Approximate values from a learned model (not first-principles results)

When amorphous Ta₂O₅–ZrO₂ (68.1 mol% Ta₂O₅, 31.9 mol% ZrO₂) is calculated with ML-r²SCAN+rVV10 (remark: a learned potential made the glass), the Young modulus is 98 GPa. When amorphous Ti42Ta24Ba20Nb14 oxide is calculated with ML-r²SCAN+rVV10 (remark: a learned potential made the glass), the Young modulus is 81 GPa. We ran ML-r²SCAN+rVV10 on amorphous Mg₀.₈₃Zr₀.₁₇O₀.₆₅N₀.₃₅ (remark: a learned potential made the glass) and found that its Young modulus is 126 GPa. We ran ML-r²SCAN+rVV10 on amorphous Si₀.₈₆Te₀.₁₄O₀.₇₁N₀.₈₆ (remark: a learned potential made the glass) and found that its Young modulus is 150 GPa. We ran ML-r²SCAN+rVV10 on amorphous Bi₂O₃–ZrO₂–Al₂O₃ (39.3 mol% Bi₂O₃, 57.1 mol% ZrO₂, 3.6 mol% Al₂O₃) (remark: a learned potential made the glass) and found that its Young modulus is 71 GPa. We ran ML-r²SCAN+rVV10 on amorphous Ti49Ca28Si23 oxynitride with 16% N (remark: a learned potential made the glass) and found that its Young modulus is 102 GPa. We ran ML-r²SCAN+rVV10 on amorphous Ta33W29Si27Al11 oxynitride with 40% N (remark: a learned potential made the glass) and found that its Young modulus is 118 GPa. We ran ML-r²SCAN+rVV10 on amorphous Al₂O₃–HfO₂–B₂O₃ (42 mol% Al₂O₃, 55.1 mol% HfO₂, 2.9 mol% B₂O₃) (remark: a learned potential made the glass) and found that its Young modulus is 152 GPa. We ran ML-r²SCAN on amorphous Co63B11Hf26 (remark: a learned potential made the glass; the modulus is about 15% above a fully relaxed glass's) and found that its Young modulus is 146 GPa. When amorphous In57Zn32Ge11 oxide is calculated with ML-r²SCAN+rVV10 (remark: a learned potential made the glass), the Young modulus is 101 GPa. We ran ML-r²SCAN+rVV10 on amorphous Al₂O₃–SiO₂–P₂O₅ (34.1 mol% Al₂O₃, 51.9 mol% SiO₂, 14.1 mol% P₂O₅) (remark: a learned potential made the glass) and found that its Young modulus is 79 GPa. We ran ML-r²SCAN+rVV10 on amorphous Si₀.₇₃Al₀.₂₇O₀.₈₂N₀.₇ (remark: a learned potential made the glass) and found that its Young modulus is 165 GPa. We ran ML-r²SCAN+rVV10 on amorphous Zr87La9Hf4 oxynitride with 8% N (remark: a learned potential made the glass) and found that its Young modulus is 135 GPa. We ran ML-r²SCAN+rVV10 on amorphous In62Ni38 oxide (remark: a learned potential made the glass) and found that its Young modulus is 106 GPa. When amorphous ZnO–SiO₂–WO₃ (57 mol% ZnO, 31 mol% SiO₂, 12 mol% WO₃) is calculated with ML-r²SCAN+rVV10 (remark: a learned potential made the glass), the Young modulus is 70 GPa. We ran ML-r²SCAN+rVV10 on amorphous As₉₂N₈ (at.%, 2.260 g/cc) (remark: a learned potential made the glass) and found that its Young modulus is 45 GPa. When amorphous Si₀.₆₂Mg₀.₂₆W₀.₁₂O₀.₅₉N₀.₈₅ is calculated with ML-r²SCAN+rVV10 (remark: a learned potential made the glass), the Young modulus is 159 GPa. When amorphous Zr51Ti39Bi10 oxide is calculated with ML-r²SCAN+rVV10 (remark: a learned potential made the glass), the Young modulus is 123 GPa. When Au₇₆Fe₂₄ glass (at.%) is calculated with ML-r²SCAN (remark: a learned potential made the glass; the modulus is about 15% above a fully relaxed glass's), the Young modulus is 72 GPa. When amorphous Ge₂₈Si₃₉Te₃₃ (at.%) is calculated with ML-r²SCAN+rVV10 (remark: a learned potential made the glass), the Young modulus is 48 GPa. We ran ML-r²SCAN+rVV10 on amorphous SnO₂–ZnO–In₂O₃–HfO₂ (62 mol% SnO₂, 18.5 mol% ZnO, 8.7 mol% In₂O₃, 10.9 mol% HfO₂) (remark: a learned potential made the glass) and found that its Young modulus is 124 GPa. When Co₅₇Zn₂₄Fe₁₀B₉ glass (at.%) is calculated with ML-r²SCAN (remark: a learned potential made the glass; the modulus is about 15% above a fully relaxed glass's), the Young modulus is 132 GPa. When Mg₇₃Ti₁₇W₁₀ glass (at.%) is calculated with ML-r²SCAN (remark: a learned potential made the glass; the modulus is about 15% above a fully relaxed glass's), the Young modulus is 54 GPa. When amorphous Ge₁₇Te₄₄Se₃₉ (at.%) is calculated with ML-r²SCAN+rVV10 (remark: a learned potential made the glass), the Young modulus is 16 GPa. When amorphous In₂O₃-ZnO-SnO₂ (molar ratio 44.9:47.8:7.2) is calculated with ML-r²SCAN+rVV10 (remark: a learned potential made the glass), the Young modulus is 106 GPa. We ran ML-r²SCAN+rVV10 on amorphous Al₂O₃–La₂O₃–Nb₂O₅ (72 mol% Al₂O₃, 17 mol% La₂O₃, 11 mol% Nb₂O₅) (remark: a learned potential made the glass) and found that its Young modulus is 122 GPa. We ran ML-r²SCAN+rVV10 on amorphous Zr94As6 oxide (remark: a learned potential made the glass) and found that its Young modulus is 136 GPa. When amorphous B₆₀Si₄₀ (2.279 g/cc) is calculated with ML-r²SCAN+rVV10 (remark: a learned potential made the glass), the Young modulus is 169 GPa. When amorphous Ge₂₉Sb₁₁Te₃₁Se₂₉ (at.%) is calculated with ML-r²SCAN+rVV10 (remark: a learned potential made the glass), the Young modulus is 21 GPa. We ran ML-r²SCAN+rVV10 on amorphous Ti87P13 oxide (remark: a learned potential made the glass) and found that its Young modulus is 104 GPa. We ran ML-r²SCAN+rVV10 on amorphous W85Zr15 at 2.494 g/cm³ (remark: a learned potential made the glass) and found that its Young modulus is 226 GPa. When amorphous Fe61Zr26Y13 is calculated with ML-r²SCAN (remark: a learned potential made the glass; the modulus is about 15% above a fully relaxed glass's), the Young modulus is 82 GPa.